ordered Li2CuAs0.5P0.5 (#15) / ML-r²SCAN+rVV10 / average linear thermal expansivity at T = 300 K 23.5 ppm/K
Mo2FeCsO8 (#15) / ML-HSE06 / high-frequency dielectric constant ε∞ 3.22
AlAg2Ti (#10), (0 0 1)-oriented surface / ML-r2SCAN / E_surf 1.04 J/m2
ordered Al0.25In0.25Ga0.5 (#11) / ML-r2SCAN / estimated band gap 0.00 eV
CrMnTeO6 (#18) / ML-r²SCAN+U / elastic shear modulus 54 GPa
Al5SiAs4 (R3m), (11-20) surface / ML-r2SCAN / work function 4.77 eV
tetragonal ScPO4(110)/tetragonal CuGaS2(110) heterointerface / ML-r²SCAN+rVV10 with HSE06 band edges / hole barrier from ScPO4 into CuGaS2 -3.66 eV
Sr2Ta2O7 (Imma), (211) surface / ML-r²SCAN+rVV10 / E_surf 1.56 J/m2